Machine-learning estimates, not calculations

At the estimated r2SCAN+rVV10 level, the cubic KCl(110)/hexagonal K3Bi(10-10) interface shows an interfacial work of separation of 0.29 J/m^2. At the estimated r2SCAN+rVV10 level, Ir(001) on Ca-ended CaTiO3(010) (orthorhombic perovskite structure) (remark: this method failed a lab check: a work of adhesion's change between two substrates) shows an interfacial work of separation of 1.82 J/m^2. At the estimated r2SCAN+rVV10 level, P4/mbm V3B2(100) on P6/mmm NbAu2(11-20) shows an interfacial work of separation of 4.53 J/m^2. According to estimated r2SCAN+rVV10, the hexagonal Cr2AlC(0001)/cubic NaBr(100) interface (remark: this method failed a lab check: work of separation) has an interfacial work of separation of 0.55 J/m^2. At the estimated r2SCAN+rVV10 level, I4/mmm Hf3Te2(001) on Pm-3m BaSnO3(100) (remark: this method failed a lab check: work of separation) shows an interfacial work of separation of 0.52 J/m^2. At the estimated r2SCAN+rVV10 level, the tetragonal TiH2(112)/cubic NbN(100) interface shows an interfacial work of separation of 2.62 J/m^2. At the estimated r2SCAN+rVV10 level, the cubic Rh2P(100)/tetragonal MnIr(101) interface shows an interfacial work of separation of 4.6 J/m^2. At the estimated r2SCAN+rVV10 level, the tetragonal Ba2Nb5O9(001)/tetragonal Nb4N5(100) interface shows an interfacial work of separation of 1.77 J/m^2.